Learned estimates of DFT results for materials that may not exist:

Calculations on zinc substituting for lithium (ZnLi) in monoclinic Li2ThTe3 [No. 12] with ML-r²SCAN+rVV10 with HSE06 band edges (remark: further charges may be stable) yield a (+/0) CTL above the VBM of 1.63 eV.